Q: What does ML-r2SCAN give for Ba3Pt on amorphous ZrO2 with 7 O/nm² between them (remark: a learned potential made the glass; this method failed a lab check)?
A: The effective work function is 3.63 eV.

Q: What does ML-r2SCAN give for Bi3Ga on an Al2O3 substrate (remark: a learned potential made the glass; this method failed a lab check)?
A: The effective work function is 4.27 eV.

Task: estimate the ML-r2SCAN result for crystalline Ni3Tc on amorphous HfO2 with 2 O/nm² between them (remark: a learned potential made the glass; this method failed a lab check).
Answer: effective work function 4.79 eV

Task: estimate the ML-r2SCAN result for crystalline Hf3Nb on a HfSiO4 substrate (remark: a learned potential made the glass; this method failed a lab check).
Answer: effective work function 3.92 eV

Q: What does ML-r2SCAN give for Ca3Pt on a SiO2 substrate (remark: a learned potential made the glass; this method failed a lab check)?
A: The effective work function is 2.96 eV.

Task: estimate the ML-r2SCAN result for Ta3Hf on amorphous ZrO2 (remark: a learned potential made the glass; this method failed a lab check).
Answer: effective work function 3.83 eV

Task: estimate the ML-r2SCAN result for CaTc on a ZrO2 substrate (remark: a learned potential made the glass; this method failed a lab check).
Answer: effective work function 3.56 eV

Task: estimate the ML-r2SCAN result for Re3Ta on amorphous SiO2 (remark: a learned potential made the glass; this method failed a lab check).
Answer: effective work function 4.17 eV

Task: estimate the ML-r2SCAN result for Ti3Pt on a HfSiO4 substrate, with 4.5 O/nm² at the interface (remark: a learned potential made the glass; this method failed a lab check).
Answer: effective work function 4.09 eV

Task: estimate the ML-r2SCAN result for crystalline ZrC on an Al2O3 substrate (remark: a learned potential made the glass; this method failed a lab check).
Answer: effective work function 4.32 eV

Task: estimate the ML-r2SCAN result for HfMg on an Al2O3 substrate, with 4.5 O/nm² at the interface (remark: a learned potential made the glass; this method failed a lab check).
Answer: effective work function 3.36 eV

Q: What does ML-r2SCAN give for Ru3Al on a HfO2 substrate (remark: a learned potential made the glass; this method failed a lab check)?
A: The effective work function is 4.19 eV.

Q: What does ML-r2SCAN give for Tl3Ru on an Al2O3 substrate (remark: a learned potential made the glass; this method failed a lab check)?
A: The effective work function is 3.80 eV.

Task: estimate the ML-r2SCAN result for InTa on an Al2O3 substrate, with 4.5 O/nm² at the interface (remark: a learned potential made the glass; this method failed a lab check).
Answer: effective work function 4.55 eV

Q: What does ML-r2SCAN give for Al3In on amorphous SiO2 (remark: a learned potential made the glass; this method failed a lab check)?
A: The effective work function is 3.94 eV.

Task: estimate the ML-r2SCAN result for ScY on a HfO2 substrate, with 4.5 O/nm² at the interface (remark: a learned potential made the glass; this method failed a lab check).
Answer: effective work function 3.34 eV

Task: estimate the ML-r2SCAN result for crystalline Mo3Sc on an Al2O3 substrate (remark: a learned potential made the glass; this method failed a lab check).
Answer: effective work function 3.86 eV

Q: What does ML-r2SCAN give for Ba3Ni on a SiO2 substrate (remark: a learned potential made the glass; this method failed a lab check)?
A: The effective work function is 2.79 eV.

Task: estimate the ML-r2SCAN result for crystalline Zr3Ti on a ZrO2 substrate, with 4.5 O/nm² at the interface (remark: a learned potential made the glass; this method failed a lab check).
Answer: effective work function 3.52 eV

Task: estimate the ML-r2SCAN result for crystalline W3Lu on an Al2O3 substrate (remark: a learned potential made the glass; this method failed a lab check).
Answer: effective work function 3.91 eV

Task: estimate the ML-r2SCAN result for largely disordered LuSi on an Al2O3 substrate (remark: a learned potential made the glass; this method failed a lab check).
Answer: effective work function 3.46 eV

Q: What does ML-r2SCAN give for BaPt on amorphous HfO2 with 2 O/nm² between them (remark: a learned potential made the glass; this method failed a lab check)?
A: The effective work function is 3.62 eV.

Q: What does ML-r2SCAN give for La3Nb on a HfSiO4 substrate (remark: a learned potential made the glass; this method failed a lab check)?
A: The effective work function is 3.69 eV.

Q: What does ML-r2SCAN give for Ti3Be on a ZrO2 substrate (remark: a learned potential made the glass; this method failed a lab check)?
A: The effective work function is 3.76 eV.

Task: estimate the ML-r2SCAN result for NbRu on amorphous HfO2 with 2 O/nm² between them (remark: a learned potential made the glass; this method failed a lab check).
Answer: effective work function 4.14 eV

Q: What does ML-r2SCAN give for crystalline TaZr on an Al2O3 substrate (remark: a learned potential made the glass; this method failed a lab check)?
A: The effective work function is 3.72 eV.

Q: What does ML-r2SCAN give for crystalline Mo3WN4 on a HfO2 substrate, with 4.5 O/nm² at the interface (remark: a learned potential made the glass; this method failed a lab check)?
A: The effective work function is 4.97 eV.

Task: estimate the ML-r2SCAN result for crystalline VRhN2 on a HfO2 substrate, with 2 O/nm² at the interface (remark: a learned potential made the glass; this method failed a lab check).
Answer: effective work function 4.83 eV

Q: What does ML-r2SCAN give for La3Ni on a SiO2 substrate (remark: a learned potential made the glass; this method failed a lab check)?
A: The effective work function is 3.10 eV.

Q: What does ML-r2SCAN give for Fe3Tc on a HfSiO4 substrate (remark: a learned potential made the glass; this method failed a lab check)?
A: The effective work function is 4.42 eV.

Q: What does ML-r2SCAN give for TaCr on a HfO2 substrate (remark: a learned potential made the glass; this method failed a lab check)?
A: The effective work function is 3.79 eV.

Q: What does ML-r2SCAN give for Tl3Cu on a HfO2 substrate (remark: a learned potential made the glass; this method failed a lab check)?
A: The effective work function is 3.86 eV.